Estimates for ideal, clean interfaces

We ran ML-estimated r2SCAN+rVV10 on cubic ZrIr<sub>3</sub>(100) grown on cubic platinum(110) and found that its work of separation W<sub>sep</sub> is 5.31 J/m2.
When hexagonal ytterbium disilicide (10-11) grown on cubic aluminum(110) is calculated with ML-estimated r2SCAN+rVV10, the work of separation W<sub>sep</sub> is 1.46 J/m2.